the (111) O6Tb2W surface in #41 was studied in ML-r2SCAN meta-GGA, where its surface energy equals 0.97 J/m2.
the (100) Au8CaNi4 surface in #139 was studied in ML-r2SCAN meta-GGA, where its surface energy equals 1.12 J/m2.
the (011) BeKLuSe3 surface in #63 was studied in ML-r2SCAN+rVV10, where its surface energy equals 0.50 J/m2.
Within ML-r2SCAN+rVV10, the (11-1) LaRbS3Tl2 surface in #11 is found to have a surface energy of 0.32 J/m2.
the (51-2) Pd13Si2 surface in #12 was studied in ML-r2SCAN meta-GGA, where its surface energy equals 1.51 J/m2.
the (114) CuIn8Tc2 surface in #123 was studied in ML-r2SCAN meta-GGA, where its surface energy equals 0.90 J/m2.
the (111) As2K2Te5 surface in #63 was studied in ML-r2SCAN meta-GGA, where its surface energy equals 0.15 J/m2.
Within ML-r2SCAN meta-GGA, the (102) surface of Cu32Hg15CrO64 in I-4 is found to have a surface energy of 0.88 J/m2.
the (100) Ge2O3Te surface in #4 was studied in ML-r2SCAN+rVV10, where its surface energy equals 0.51 J/m2.
Within ML-r2SCAN+rVV10, the (061) I3O2Rb7 surface in #65 is found to have a surface energy of 0.25 J/m2.
Within ML-r2SCAN meta-GGA, the (105) Co2Ga2Zr surface in #139 is found to have a surface energy of 1.69 J/m2.
Within ML-r2SCAN meta-GGA, the (111) B3CoHfTa2 surface in #63 is found to have a surface energy of 3.17 J/m2.
Within ML-r2SCAN meta-GGA, the (010) Br2OSi surface in #15 is found to have a surface energy of 0.03 J/m2.
Within ML-r2SCAN meta-GGA, the (110) surface of Ca2Zr6WO17 in Fmm2 is found to have a surface energy of 1.15 J/m2.
the (0001) BaCd6O9Y2 surface in #162 was studied in ML-r2SCAN+rVV10, where its surface energy equals 0.57 J/m2.
Within ML-r2SCAN meta-GGA, the (11-20) K6P4Re surface in #186 is found to have a surface energy of 0.26 J/m2.